A fitted model's guesses for materials that may not exist (not simulated directly)

| Formula | Space group | Theory | Electronic permittivity |
|---|---|---|---|
| Ag2 Cl4 K2 O3 S1 | P21/m | ML-hybrid DFT (HSE06) | 2.80 |